{"compound": "AgPd5", "space_group": "P2/m", "system": "(001) surface", "method": "ML-r²SCAN", "surface energy per unit area [J m⁻²]": 1.49}
{"compound": "monolayer GaTe on Cr(100)", "method": "ML-r²SCAN+rVV10", "Wad (unrelaxed) [J m⁻²]": 3.29}
{"compound": "Ce2Pb2Br", "space_group": "P-6m2", "method": "ML-r²SCAN", "compression modulus [GPa]": 40.2}
{"compound": "SrZn2As2 (10-11)/K2HgO2 (001) interface", "method": "ML-r²SCAN+rVV10", "remark": "this method failed a lab check", "ideal work of separation (W_sep) [J m⁻²]": 0.53}
{"compound": "Sm2O2(O2)", "space_group": "C2/m", "method": "ML-r²SCAN", "me* [m₀]": 1.15}
{"compound": "Mg31SnO16Se16", "space_group": "C2", "method": "ML-r²SCANh", "formation energy from the elements [eV per atom]": -2.11}
{"compound": "N14H12O8Te4", "space_group": "P-1", "method": "ML-r²SCAN+rVV10", "me* [m₀]": 3.2}
{"compound": "Ag2SeS3", "space_group": "P2", "method": "ML-r²SCAN and r²SCAN+rVV10", "ε(0)": 10.7}